Machine-learning estimates, not calculations

When I on O's site next to Zr on Si's site in α-quartz SiO2 [P3221] is calculated with ML-predicted HSE, the binding energy (positive if they attract) (I_O(+2) + Zr_Si(0) → I_O–Zr_Si(+2)) is 1.39 eV. When a Sr dopant on a Hf site paired with an Al dopant on a Hf site in monoclinic HfO2 [P2_1/c] is calculated with ML-predicted HSE, the binding energy (positive if they attract) (Fermi level at the conduction band's bottom) is 0.22 eV. We ran ML-estimated HSE on the Cu interstitial paired with a N dopant on a Te site in CdTe (cadmium telluride) and found that its binding energy (positive if they attract) (N_Te(-1) + Cu_i(+1) → N_Te–Cu_i(0)) is 0.57 eV. We ran surrogate HSE on the Ni interstitial paired with a N dopant on an O site in bixbyite In2O3 and found that its binding energy (positive if they attract) (Fermi level at the host's own trapped hole's level) is -2.54 eV. We ran ML-estimated HSE on the Ni interstitial paired with a Nb dopant on a Zr site in m-ZrO2 and found that its binding energy (positive if they attract) (Nb_Zr(-1) + Ni_i(-1) → Nb_Zr–Ni_i(-2)) is 0.28 eV. We ran surrogate HSE on a Li dopant on a Ga site paired with a La dopant on a Ga site in GaN (gallium nitride) and found that its binding energy (positive if they attract) (La_Ga(0) + Li_Ga(-2) → La_Ga–Li_Ga(-2)) is 0.28 eV. We ran ML-predicted HSE on Ba on Ge's site next to P on Ge's site in diamond-cubic Ge [Fd-3m] and found that its binding energy (positive if they attract) (Fermi level at mid-gap) is 1.09 eV. We ran surrogate HSE on a Sr dopant on a Ga site paired with a C dopant on an O site in monoclinic Ga2O3 and found that its binding energy (positive if they attract) (C_O(+4) + Sr_Ga(-1) → C_O–Sr_Ga(+3)) is 1.72 eV. We ran estimated HSE on Na on Si's site next to Na on Si's site in zinc-blende SiGe [F-43m] (an ordered alloy) and found that its binding energy (positive if they attract) (Na_Si(0) + Na_Si(0) → Na_Si–Na_Si(0)) is 0.88 eV. We ran surrogate HSE on Ag on C's site next to interstitial Ni in C [Fd-3m] and found that its binding energy (positive if they attract) (Ag_C(-2) + Ni_i(0) → Ag_C–Ni_i(-2)) is 3.31 eV. When a C dopant on a Si site paired with a Ba dopant on a Si site in β-Si3N4 [P6_3/m] is calculated with surrogate HSE, the binding energy (positive if they attract) (Ba_Si(0) + C_Si(0) → Ba_Si–C_Si(0)) is 2.15 eV. We ran ML-estimated HSE on the N interstitial paired with an O dopant on a Si site in 4H-SiC and found that its binding energy (positive if they attract) (between neutral defects) is 2.88 eV. We ran ML-HSE on a Sr dopant on a Mg site paired with a F dopant on an O site in MgO (magnesium oxide) and found that its binding energy (positive if they attract) (F_O(+1) + Sr_Mg(0) + 2 e⁻ → F_O–Sr_Mg(-1)) is 0.61 eV. We ran ML-HSE on a Li dopant on an In site paired with a C dopant on an As site in CuAu-I ordered InGaAs2 (alloy with ordered site occupancy) and found that its binding energy (positive if they attract) (between neutral defects) is 0.12 eV. We ran ML-HSE on the Li interstitial paired with a Se dopant on an As site in GaAs (gallium arsenide) and found that its binding energy (positive if they attract) (Se_As(+1) + Li_i(+1) + 2 e⁻ → Se_As–Li_i(0)) is -0.12 eV. We ran ML-estimated HSE on Ca on Al's site next to interstitial Ni in wurtzite AlN [P63mc] and found that its binding energy (positive if they attract) (between neutral defects) is 2.55 eV. When the H interstitial paired with a Zr dopant on a La site in hexagonal La2O3 is calculated with ML-estimated HSE, the binding energy (positive if they attract) (Zr_La(+1) + H_i(+1) → Zr_La–H_i(+2)) is 0.4 eV. When the F interstitial paired with a Si dopant on a B site in c-BN is calculated with ML-HSE, the binding energy (positive if they attract) (Si_B(+1) + F_i(0) → Si_B–F_i(+1)) is 0.39 eV. We ran ML-predicted HSE on a Nb dopant on a Mo site paired with a Cu dopant on a Mo site in 2H-MoS2 and found that its binding energy (positive if they attract) (between neutral defects) is 0.28 eV. When a Sc dopant on an Al site paired with a Sc dopant on an Al site in theta-Al2O3 is calculated with ML-estimated HSE, the binding energy (positive if they attract) (between neutral defects) is 0.04 eV. We ran ML-HSE on Ga on Zn's site next to Sr on Zn's site in zinc-blende ZnSe [F-43m] and found that its binding energy (positive if they attract) (Ga_Zn(+1) + Sr_Zn(0) → Ga_Zn–Sr_Zn(+1)) is 0.13 eV. When a N dopant on a Te site paired with a B dopant on a Zn site in ZnTe (zinc telluride) is calculated with ML-HSE, the binding energy (positive if they attract) (Fermi level at mid-gap) is 0.31 eV. We ran ML-HSE on Na on Si's site next to P on Si's site in ZrSiO4 [I41/amd] and found that its binding energy (positive if they attract) (between neutral defects) is 5.23 eV. When Fe on Sr's site next to a vacancy of Ti in tetragonal SrTiO3 [I4/mcm] is calculated with surrogate HSE, the binding energy (positive if they attract) (Fermi level at mid-gap) is 0.27 eV.